compound & space group & case & theory & result \\
\hline
Zn₂₁Fe₂Rh intermetallic & Fm3̄m & - & ML-DFT-r2SCAN & spectral position of the reflectivity minimum 545 nm \\
SnGe₄O₉ & C2 & - & ML-DFT-r2SCAN & elastic stiffness constant C33 178 GPa \\
AgTl₃Sb₂S₂ & P4̄m2 & T = 300 K & ML-r2SCAN+rVV10 & lattice component of thermal diffusivity 0.39 mm²/s \\
scandium ruthenium silicide (Sc₂RuSi₂) & C2/m & - & ML-DFT-r2SCAN & imaginary part of the dielectric constant due to interband transitions at 1.25 eV 23 \\
calcium lanthanum aluminum oxide (CaLaAlO₄) & I4mm & - & ML-DFT-r2SCAN & Fröhlich polaron constant α of conduction electrons 2.4 \\
vanadium nickel tungsten oxide (V₃Ni₂WO₁₃) & R3̄m & - & ML-r2SCAN+U shifted to the HSE06 gap & refractive index n (λ = 589 nm) 2.2 \\
rubidium indium bromide (RbInBr₄) & C2/c & - & ML-r2SCAN+rVV10 shifted to the HSE06 gap & birefringence at a wavelength of 589 nm 0.03 \\
copper cobalt indium selenide (Cu₁₁CoIn₄Se₁₆) & P4̄ & - & ML-r2SCAN+rVV10 & Js 0.03 T \\
CaTb2Se4 & P2/m & - & ML-r2SCAN+SOC & spin splitting of the conduction band 0 meV \\
ScRh5P & P4/mmm & - & ML-DFT-r2SCAN & Im(ε) at 633 nm 20 \\
Ca₃BC₁₇ & Amm2 & - & ML-DFT-r2SCAN & cell volume per atom 11 A^3/atom \\
Y₃RhPd₂In₃ intermetallic & P6̄2m & - & ML-DFT-r2SCAN & imaginary part of the dielectric constant due to interband transitions at 1.25 eV 20 \\